{"formula": "LaCe2H6", "sg": "Immm", "xc": "ML-HSE06", "estimated electronic band gap [eV]": 0.00}
{"formula": "RbNaLu2O4", "sg": "P-6m2", "xc": "ML-DD-r²SCANH with spin-orbit coupling", "estimated electronic band gap [eV]": 6.54}